Q: What does ML-HSE06 + SOC give for the In0.125Ga0.875As0.125Sb0.875/GaSb0.8125As0.1875 heterojunction, (001) orientation, at the in-plane lattice constant of AlAs0.625Sb0.375 (remark: this method failed a lab check)?
A: The valence-band edge of In0.125Ga0.875As0.125Sb0.875 above that of GaAs0.1875Sb0.8125 is 0.11 eV.

Q: What does ML-HSE06 + SOC give for the GaSb0.625P0.375/Al0.375In0.625As heterojunction, (001) orientation, at the in-plane lattice constant of InP (remark: this method failed a lab check)?
A: The valence-band edge of GaP0.375Sb0.625 above that of In0.625Al0.375As is 0.57 eV.

Q: What does ML-HSE06 + SOC give for the Ga0.5625Al0.4375As/Ga0.0625In0.9375P heterojunction, (001) orientation, at the in-plane lattice constant of InP (remark: this method failed a lab check)?
A: The valence-band edge of Al0.4375Ga0.5625As above that of In0.9375Ga0.0625P is 0.37 eV.

Q: What does ML-HSE06 + SOC give for the AlAs/In0.25Al0.75As0.875P0.125 heterojunction, (001) orientation, at the in-plane lattice constant of GaAs (remark: this method failed a lab check)?
A: The valence-band edge of AlAs above that of In0.25Al0.75As0.875P0.125 is -0.18 eV.

Task: estimate the ML-HSE06 + SOC result for Hg0.375Cd0.625Se0.625Te0.375/Hg0.5625Mg0.4375Te on CdTe(001) (remark: this method failed a lab check).
Answer: valence-band edge of Hg0.375Cd0.625Se0.625Te0.375 above that of Hg0.5625Mg0.4375Te 0.01 eV

Q: What does ML-HSE06 + SOC give for Si0.21875Ge0.78125/In0.3125Al0.6875As on Si0.5Ge0.5(001) (remark: this method failed a lab check)?
A: The valence-band edge of Si0.21875Ge0.78125 above that of In0.3125Al0.6875As is 0.60 eV.

Task: estimate the ML-HSE06 + SOC result for In0.5625Al0.1875Ga0.25P/Si0.125Ge0.875 on GaAs(001) (remark: this method failed a lab check).
Answer: valence-band edge of In0.5625Al0.1875Ga0.25P above that of Si0.125Ge0.875 -0.99 eV

Task: estimate the ML-HSE06 + SOC result for the InAs/Al0.875In0.125As heterojunction, (110) orientation, at the in-plane lattice constant of Ge (remark: this method failed a lab check).
Answer: valence-band edge of InAs above that of In0.125Al0.875As 0.81 eV